AgIn2Ni15Pu3 [Pmmm] by ML-r²SCAN => hyperbolic window width 0.000 eV
C3In3Nb4Ti2 [C2/c] by ML-r²SCAN => hyperbolic window width 0.000 eV
Pd6In5La [Cmmm] by ML-r²SCAN => hyperbolic window width 0.000 eV
Ga2NV4 [I41/amd] by ML-r²SCAN => hyperbolic window width 0.000 eV